Approximate values from a learned model for possibly hypothetical materials (not first-principles results):

Calculations on the (131) surface of As2 Se1 Te2 (C2/m) with ML-r2SCAN+rVV10 yield an E<sub>surf</sub> of 0.3 J/m². With ML-r2SCAN, we obtain for the (1-11) surface of Ga2 O3 Sn1 (P-1) an E<sub>surf</sub> of 0.5 J/m².